According to ML-r2SCAN+rVV10, Li$_2$InSb (Fm$\bar{3}$m, cubic) has an E$_{form}$ of -0.44 eV per atom. At the ML-HSE06 hybrid DFT level, sulfur on the aluminum site (SAl) in Al$_8$Bi$_8$S$_{21}$O$_3$ (P2/c, monoclinic) (remark: further charges may be stable) shows a transition level ε(-/0) measured from the VBM of 0.82 eV. At the ML-r2SCAN meta-GGA level, ordered Ga$_{0.25}$Al$_{0.75}$N (R3m, rhombohedral) shows a mean κ$_{lat}$ at 300 K with no phonon–isotope scattering (r2SCAN phonon BTE) of 159 W/(m K). At the ML-DFT (PBEsol) level, Na$_2$SrO (I4/mmm, tetragonal) shows an electrical resistivity at 300 K of 6.6 micro-ohm cm. At the ML-r2SCAN meta-GGA level, the (0001) surface plane of GaTaSe$_2$ (P$\bar{6}$m2, hexagonal) shows an E$_{vac}$ − E$_F$ of 4.17 eV. At the ML-r2SCAN+rVV10 level, cubic CsBr(110) grown on hexagonal AlN(10$\bar{1}$0) (remark: this method failed a lab check) shows an interface separation energy of 0.57 J/m². According to ML-HSE06 hybrid DFT, MnCrTi(PO$_4$)$_3$ (R3c, rhombohedral) has an estimated energy band gap of 3.68 eV. At the ML-r2SCAN+rVV10 level, hexagonal YCuO$_2$(11$\bar{2}$2) grown on tetragonal Ba$_2$ZrO$_4$(001) (remark: this method failed a lab check) shows an interface separation energy of 1.34 J/m².